All values below are estimates from a machine-learned model of what the named method would give, not calculations or measurements. Some random noise has been added.

For one Nb atom in place of a host W atom directly beside Ni substituting for W in WSe2 (P63/mmc), surrogate HSE06 gives the neutral-state binding energy as 0.54 eV.
Evaluating the pair binding energy (neutral charge states, negative if unbound) for a pair of adjacent defects in zinc-blende ZnSe comprising N at a site normally held by Se and one Sc atom in an interstitial position with surrogate HSE06 gives 3.2 eV.
Result for the W_i defect as a nearest neighbour of interstitial Na in zinc-blende ZnSe, surrogate HSE06 level, association energy (energy released on pairing, with all species neutral): about 0.19 eV.
Entry for the first-neighbour pair formed by interstitial O and one vanadium atom in an interstitial position in BN (P63/mmc) (remark: all defects neutral): surrogate HSE06 defect-defect binding energy = 4.1 eV.
We consider the nearest-neighbour pair of the Ca_Al substitutional defect and the H_i defect in Al2O3 (C2/m), for which the surrogate HSE06 defect-pair binding energy (all species neutral, positive for attraction) is about 5.20 eV.
Checked the surrogate HSE06 defect-defect binding energy for the 1NN complex of Cl on the P sublattice with one Zr atom in an interstitial position in zinc-blende InP (remark: all defects neutral) and got 0.09 eV.
The value we adopt for the surrogate HSE06 pair binding strength (energy by which the neutral pair lies below its separate neutral constituents) of the first-neighbour pair formed by an extra Co atom between lattice sites and substitutional Ca on the Al site in rhombohedral LaAlO3 is about 4.3 eV.
Note on the Re-on-Ce substitution immediately neighbouring one Au atom in place of a host Ce atom in CeO2: pair binding energy (neutral charge states, negative if unbound) with surrogate HSE06 is 0.9 eV.
In surrogate HSE06, the pair stabilization energy (energy saved by combining two neutral defects into a neutral complex) associated with a complex of the Ti monovacancy and the Cl interstitial at nearest-neighbour separation in tetragonal SrTiO3 is about 4.09 eV.
We consider a defect pair in β-Ga2O3 with interstitial Na next to the Cl interstitial, for which the surrogate HSE06 pair binding energy (neutral charge states, negative if unbound) is 2.9 eV.
In the surrogate HSE06 description of hexagonal La2O3 containing Mo occupying one La site and Se occupying one O site as nearest neighbours, the pairing energy (isolated neutral defects minus neutral pair, positive if bound) is 0.53 eV.
The value we adopt for the surrogate HSE06 defect-defect binding energy of Sb substituting for Sc next to Bi on the Sc sublattice in Sc2O3 (remark: all defects neutral) is 0.77 eV.
For substitutional N on the Se site and an extra Hf atom on the monolayer side by side in monolayer MoSe2, surrogate HSE06 gives the binding energy (neutral pair relative to its separate neutral parts, positive if bound) as 2.1 eV.
In this work, the defect-pair binding energy for the nearest-neighbour configuration of a single Cu interstitial and Fe occupying one Mo site in MoS2 (P63/mmc) (remark: all defects neutral) at the surrogate HSE06 level is 0.9 eV.
The neutral-pair binding energy (positive when the pair is more stable than its separate neutral parts) obtained with surrogate HSE06 for the P-on-O substitution and the Co_i defect side by side in ZrSiO4 (I41/amd) is 4.67 eV.
Going by surrogate HSE06, the binding energy for one Bi atom in place of a host Ti atom and the O vacancy in adjacent positions in the anatase TiO2 lattice (remark: all defects neutral) should be 1.72 eV.
